Estimates, from a fitted model

Columns: ML-estimated band gap E_g [eV]; ML-estimated Debye temperature [K]; ML-estimated bulk modulus [GPa]; ML-estimated melting point [K]; ML-estimated static permittivity
Na4O8Os3: 0.18 384 110 1404 12.5
ordered Rb1.5Li0.5SeO4 (C2/c, monoclinic): 5.3 249 26 924 6.4
Na2Zn2TeO6: 3.4 394 80 1322 10.0
Gd1.5Sm0.5O3: 5.2 371 140 2496 16.5
B11K5Na6O22: 5.7 410 43 1179 6.4
Ag2Al2Bi2I8S3: 1.7 127 18 730 13.0
Sc0.8La0.2ZnSbO: 0.60 272 75 1632 28.8
CoGaS3: 1.6 301 49 1244 11.1
CaNb2CoO7 (Pbca): 2.4 465 120 1664 20.2
Mg0.97Ca0.03O (Fm-3m): 7.7 914 160 2799 10.1
KLaO3Pt (C2/m, monoclinic): 1.6 318 90 1701 12.5
Mo3O16Rb2Te3: 3.2 269 41 983 20.8
Rb4SrP6O18: 7.2 338 36 1089 5.9
Mg0.9Hg0.1S: 3.7 413 72 1615 16.7
As2HoK3O8: 5.3 345 51 1516 9.6
Ag2MoS4: 1.8 175 20 863 7.6
FeSb2Te0.5Se0.5: 0.30 238 63 1028 31.5
Ga2S4Sr: 4.0 290 41 1394 9.1
Ge2SeS3: 2.8 201 16 878 7.3
Li3Ho0.7Y0.3Sb2: 0.54 301 46 1431 20.4
Bi2Ge4Se7: 0.75 186 38 886 42.7
AlAgSiS4: 3.6 292 44 1177 7.6
CsZn2Cl4.89Br0.11: 5.9 167 15 638 6.2
YBi2Cl0.98F0.02O4: 2.5 298 77 1439 21.9
Na3Te3Y: 2.1 192 25 1199 11.4
Al0.64B0.36N: 5.9 1044 230 1987 9.3
CdSe0.17S0.83: 2.2 208 59 1593 9.1
BiCr2NaO8: 2.1 319 67 1020 21.9
GeSe3Tl2: 1.4 126 20 734 20.8
Na2ZrH6C3N8: 4.0 363 29 833 7.4
HoK0.046Ni0.874Sb: 0.42 279 90 1745 18.9
Na0.3Ag0.7F: 3.5 224 56 740 8.2